Predictions of a model fitted to DFT (not calculations).

Within ML-r2SCAN+rVV10, AcIBrF (space group No. 160) is found to have a m_e* of 0.7 mₑ.
Zr₃Cr₅Ag₅Pb₂O₂₀ (space group No. 62) was studied in ML-DFT-r2SCAN, where its m_e* equals 1.2 mₑ.
AlSiAsO₆ (space group No. 75) was studied in ML-r2SCAN+rVV10, where its m_e* equals 0.5 mₑ.
ordered ZnSnAs₁.₅P₀.₅ (space group No. 5) was studied in ML-DFT-r2SCAN, where its m_e* equals 0.06 mₑ.
NaFeAlH₆ (space group No. 149) was studied in ML-DFT-r2SCAN, where its m_e* equals 1.2 mₑ.
AcAsCu₂O₂S₂ (space group No. 99) was studied in ML-DFT-r2SCAN, where its m_e* equals 0.4 mₑ.
Within ML-HSE06 with spin-orbit coupling where it matters, over all directions, CuHg₂Be₂InTe₆ (space group No. 5) (carriers: electrons) is found to have a m_e* of 0.15 mₑ.
Within ML-r2SCAN+rVV10, ScInHfS₅ (space group No. 15) is found to have a m_e* of 0.6 mₑ.
K₃Mg₂AsO₆ (space group No. 12) was studied in ML-DFT-r2SCAN, where its m_e* equals 0.5 mₑ.
YCd₂Cr₃S₈ (space group No. 166) was studied in ML-DFT-r2SCAN, where its m_e* equals 0.7 mₑ.
LaPO₄ (lanthanum phosphate) (space group No. 14) was studied in ML-r2SCAN+rVV10, where its m_e* equals 19 mₑ.
AgNpTa₂O₈ (space group No. 12) was studied in ML-DFT-r2SCAN, where its m_e* equals 7 mₑ.
Rb2NpF8 (space group I4/m) was studied in ML-DFT-r2SCAN, where its m_e* equals 26 mₑ.
Within ML-r2SCAN+rVV10, AuAlTe₃ (space group No. 15) is found to have a m_e* of 0.4 mₑ.
Y₃InTe₆ (space group No. 36) was studied in ML-r2SCAN+rVV10, where its m_e* equals 0.6 mₑ.
K₃Na₃P₂SeSO₆ (space group No. 161) was studied in ML-DFT-r2SCAN, where its m_e* equals 0.5 mₑ.
TlSrVBr₆ (space group No. 163) was studied in ML-r2SCAN+U, where its m_e* equals 6 mₑ.
Ga₃CuAg₆Au₂F₁₈ (space group No. 159) was studied in ML-DFT-r2SCAN, where its m_e* equals 0.9 mₑ.
Within ML-r2SCAN+rVV10, C7H5BF2O3 (space group P21/c) is found to have a m_e* of 5 mₑ.
Within ML-r2SCAN+rVV10, Zr₂PaSn₃Cl₁₈ (space group No. 166) is found to have a m_e* of 5 mₑ.
Within ML-r2SCAN+U, CaMn(BiO₃)₂ (space group No. 2) is found to have a m_e* of 1.0 mₑ.
K₃AgTh₂Se₆ (space group No. 12) was studied in ML-DFT-r2SCAN, where its m_e* equals 1.2 mₑ.
Within ML-r2SCAN+rVV10, C₁₃H₂₀BNO₂ (space group No. 2) is found to have a m_e* of 7 mₑ.
Within ML-DFT-r2SCAN, TiFeIrAl (space group No. 216) is found to have a m_e* of 0.8 mₑ.
Lu₂MgTaO₅N (space group No. 4) was studied in ML-DFT-r2SCAN, where its m_e* equals 3 mₑ.
CaBi₂Te₄ (space group No. 74) was studied in ML-r2SCAN+rVV10, where its m_e* equals 0.21 mₑ.
Within ML-r2SCAN+rVV10, RbNaSbH₆ (space group No. 149) is found to have a m_e* of 0.7 mₑ.
TmVO₄ (thulium vanadate) (space group No. 5) was studied in ML-DFT-r2SCAN, where its m_e* equals 2.6 mₑ.
CuInMnO6 (space group P42nm) was studied in ML-DFT-r2SCAN, where its m_e* equals 2.4 mₑ.
NaMg2InTe4 (space group I-42m) was studied in ML-r2SCAN+rVV10, where its m_e* equals 0.26 mₑ.
Ag₇C₆F₃₁ (space group No. 148) was studied in ML-DFT-r2SCAN, where its m_e* equals 0.9 mₑ.
Within ML-DFT-r2SCAN, Sr₃Al₂ZrO₈ (space group No. 164) is found to have a m_e* of 0.9 mₑ.